Surrogate-model predictions for known or invented materials

We ran ML-r2SCAN on Sc₂ThO₅ [Cmcm] (temperature: 300) and found that its average LTC at 300 K excluding isotope scattering, from r2SCAN Boltzmann transport calculations is 7.1 W/m·K. When BeHgGe2P4 [I-4] is calculated with ML-r2SCAN, the average LTC at 300 K excluding isotope scattering, from r2SCAN Boltzmann transport calculations is 11.9 W/m·K. When ZnInGaO4 [I-4] (at 300 K) is calculated with ML-r2SCAN, the isotope-pure lattice thermal conductivity (LTC) is 15.1 W/m·K. We ran ML-r2SCAN on Ca2InO3Cl [P4/nmm] (at 300 K) and found that its isotope-pure lattice thermal conductivity (LTC) is 2.88 W/m·K. We ran ML-r2SCAN on Ba2BeS3 [Cmc21] (temperature: 300) and found that its average LTC at 300 K excluding isotope scattering, from r2SCAN Boltzmann transport calculations is 1.86 W/m·K. We ran ML-r2SCAN+rVV10 on KPaOS₂ [P2₁/m] (300 K) and found that its isotope-pure lattice thermal conductivity (LTC) is 1.69 W/m·K. We ran ML-r2SCAN+U on La3NbO7 [Ama2] (at 300 K) and found that its isotope-pure lattice thermal conductivity (LTC) is 1.95 W/m·K. When Rb₂Ag₂HfTe₄ [P1̄] (300 K) is calculated with ML-r2SCAN+rVV10, the isotope-pure lattice thermal conductivity (LTC) is 0.39 W/m·K. We ran ML-r2SCAN on ordered ZnTe₀.₇₅S₀.₂₅ [P2₁/c] (300 K) and found that its isotope-pure lattice thermal conductivity (LTC) is 6.2 W/m·K. We ran ML-r2SCAN on ScAsO₄ (scandium arsenate) [I4₁/a] (300 K) and found that its isotope-pure lattice thermal conductivity (LTC) is 9.9 W/m·K. We ran ML-r2SCAN+U on CsAl₅Fe₄O₁₄ [C2/m] (300 K) and found that its isotope-pure lattice thermal conductivity (LTC) is 9.1 W/m·K. We ran ML-r2SCAN on CuAuGa₂Te₄ [I4̄] (temperature: 300) and found that its average LTC at 300 K excluding isotope scattering, from r2SCAN Boltzmann transport calculations is 1.56 W/m·K. When Ba₃Bi₂O₆ [P1̄] (300 K) is calculated with ML-r2SCAN, the isotope-pure lattice thermal conductivity (LTC) is 0.81 W/m·K. We ran ML-r2SCAN+U on TiFe₃HgBi₆MoO₁₉ [R3] (300 K) and found that its isotope-pure lattice thermal conductivity (LTC) is 1.35 W/m·K. When ordered Hf₀.₂₅Zr₀.₇₅S₃ [Cm] (300 K) is calculated with ML-r2SCAN+rVV10, the isotope-pure lattice thermal conductivity (LTC) is 8.2 W/m·K. We ran ML-r2SCAN on Ni₃CaO₈ [R3̄m] (temperature: 300) and found that its average LTC at 300 K excluding isotope scattering, from r2SCAN Boltzmann transport calculations is 31.1 W/m·K.